Estimates for ideal, clean interfaces

ML-estimated r²SCAN+rVV10 predicts that sodium tetrafluoroaluminate (010) (Cmcm) on top of dicalcium silicate (010) (Pnma) has a work of separation of 0.79 J/m². ML-estimated r²SCAN+rVV10 gives zinc(0001) (P63/mmc) on top of YCu5(0001) (P6/mmm) a work of separation of 2.77 J/m². ML-estimated r²SCAN+rVV10 predicts that Ba2ZnSb2(110) (Ibam) on top of strontium hydride (100) (Pnma) has a work of separation of 0.43 J/m². ML-estimated r²SCAN+rVV10 predicts that Cmcm SnSe(010) on P63/mmc BN(0001) has a work of separation of 0.33 J/m². ML-estimated r²SCAN+rVV10 gives yttrium disilicide (11-20) (P6/mmm) on top of SrMg2Sb2(0001) (P-3m1) (remark: this method failed a lab check: work of separation) a work of separation of 0.92 J/m². ML-estimated r²SCAN+rVV10 gives silver(111) (Fm-3m) on top of BaPdS2(010) (Cmcm) (remark: this method failed a lab check: work of separation) a work of separation of 0.79 J/m². ML-estimated r²SCAN+rVV10 gives Rb2PtC2(10-10) (P-3m1) on top of calcium carbonate (10-14) (R-3c) a work of separation of 0.28 J/m². ML-estimated r²SCAN+rVV10 predicts that Pm-3m VRh3(110) on P-3m1 Ti2O(01-11) has a work of separation of 4.24 J/m². ML-estimated r²SCAN+rVV10 predicts that lead(100) (Fm-3m) on top of lithium chloride (100) (Fm-3m) (remark: this method failed a lab check: work of separation) has a work of separation of 0.29 J/m². ML-estimated r²SCAN+rVV10 gives P4/mbm Nb3Si2(110) on Pnma MoGe2(001) a work of separation of 4.34 J/m². ML-estimated r²SCAN+rVV10 gives I4/mmm Ba2ZrS4(001) on Pm-3m CsPbF3(110) a work of separation of 0.43 J/m². ML-estimated r²SCAN+rVV10 predicts that NbIr(101) (P4/mmm) on top of platinum manganese (110) (P4/mmm) has a work of separation of 4.08 J/m². ML-estimated r²SCAN+rVV10 gives Pd4Se(100) (P-421c) on top of iridium(100) (Fm-3m) a work of separation of 4.61 J/m². ML-estimated r²SCAN+rVV10 predicts that SrAg5(10-10) (P6/mmm) on top of Nb2Se(100) (C2/m) has a work of separation of 1.39 J/m². ML-estimated r²SCAN+rVV10 predicts that Fd-3m NdMg2(111) on P213 CoSi(111) has a work of separation of 3.57 J/m². ML-estimated r²SCAN+rVV10 gives P-4m2 HgCdTe2(100) [zincblende (110)] on Pm-3m RbGeI3(110) a work of separation of 0.25 J/m².